{"formula": "3C-SiC(110) contacted by Rh", "xc": "ML-DFT (r2SCAN)", "interface energy [J/m^2]": 0.71}
{"formula": "ZnTe(110) contacted by CoZn13", "xc": "ML-DFT (r2SCAN)", "interface energy [J/m^2]": 0.81}
{"formula": "ZrRu2 on 3C-SiC(110)", "xc": "ML-DFT (r2SCAN)", "interface energy [J/m^2]": 1.60}
{"formula": "N-terminated diamond(100) contacted by YAu", "xc": "ML-DFT (r2SCAN)", "interface energy [J/m^2]": 1.32}
{"formula": "InP(100) contacted by TiSi", "xc": "ML-DFT (r2SCAN)", "interface energy [J/m^2]": 0.53}
{"formula": "AlP(001) contacted by NbAl3", "xc": "ML-DFT (r2SCAN)", "interface energy [J/m^2]": 1.34}
{"formula": "GaAs(110) contacted by Zr2Rh", "xc": "ML-DFT (r2SCAN)", "interface energy [J/m^2]": -0.27}
{"formula": "YRh2 on Si(110), with segregated La", "xc": "ML-DFT (r2SCAN)", "interface energy [J/m^2]": -0.90}
{"formula": "Ti2AlN on GaSb(001)", "xc": "ML-DFT (r2SCAN)", "interface energy [J/m^2]": -0.01}
{"formula": "GaAs(100) contacted by YAu", "xc": "ML-DFT (r2SCAN)", "interface energy [J/m^2]": -0.50}
{"formula": "CdS(0001) contacted by VPt", "xc": "ML-DFT (r2SCAN)", "interface energy [J/m^2]": 0.72}
{"formula": "Ca2N on Si(001)", "xc": "ML-DFT (r2SCAN)", "interface energy [J/m^2]": 0.02}
{"formula": "GaAs(100) contacted by ScNi2", "xc": "ML-DFT (r2SCAN)", "interface energy [J/m^2]": 0.14}
{"formula": "Ga2AsP(001) contacted by WC", "xc": "ML-DFT (r2SCAN)", "interface energy [J/m^2]": 2.52}
{"formula": "ScGe on Ge(001)", "xc": "ML-DFT (r2SCAN)", "interface energy [J/m^2]": 0.85}
{"formula": "ZrNi3 on ZnTe(001)", "xc": "ML-DFT (r2SCAN)", "interface energy [J/m^2]": 0.92}
{"formula": "InGaAs2(110) contacted by Rh2Ge", "xc": "ML-DFT (r2SCAN)", "interface energy [J/m^2]": 0.63}
{"formula": "AuPb3 on SiGe(001)", "xc": "ML-DFT (r2SCAN)", "interface energy [J/m^2]": 0.66}
{"formula": "AlGaN2(0001) contacted by LaSe", "xc": "ML-DFT (r2SCAN)", "interface energy [J/m^2]": 1.22}
{"formula": "4H-SiC(000-1) contacted by Y3Si5", "xc": "ML-DFT (r2SCAN)", "interface energy [J/m^2]": 1.61}
{"formula": "AlGaN2(000-1) contacted by PdH", "xc": "ML-DFT (r2SCAN)", "interface energy [J/m^2]": 0.65}
{"formula": "β-Ga2O3(-201) contacted by Dy", "xc": "ML-DFT (r2SCAN)", "interface energy [J/m^2]": -6.97}
{"formula": "β-Ga2O3(001) contacted by ErSi", "xc": "ML-DFT (r2SCAN)", "interface energy [J/m^2]": -3.49}
{"formula": "InAs(100) contacted by Y5Si3", "xc": "ML-DFT (r2SCAN)", "interface energy [J/m^2]": -1.13}
{"formula": "AlGaSb2(110) contacted by CuGa2", "xc": "ML-DFT (r2SCAN)", "interface energy [J/m^2]": 0.68}
{"formula": "β-Ga2O3(001) contacted by Ta", "xc": "ML-DFT (r2SCAN)", "interface energy [J/m^2]": -1.33}
{"formula": "Ti2Ga on GaN(0001)", "xc": "ML-DFT (r2SCAN)", "interface energy [J/m^2]": -0.81}
{"formula": "AlN(10-10) contacted by Au2Ga", "xc": "ML-DFT (r2SCAN)", "interface energy [J/m^2]": 1.38}
{"formula": "ZnSe(110) contacted by Pt2Ga3", "xc": "ML-DFT (r2SCAN)", "interface energy [J/m^2]": 0.95}
{"formula": "InAlAs2(110) contacted by ScGe", "xc": "ML-DFT (r2SCAN)", "interface energy [J/m^2]": 0.05}
{"formula": "Si(100) contacted by Re, with interfacial N", "xc": "ML-DFT (r2SCAN)", "interface energy [J/m^2]": 0.86}
{"formula": "AlN(0001) contacted by PtSn", "xc": "ML-DFT (r2SCAN)", "interface energy [J/m^2]": 2.16}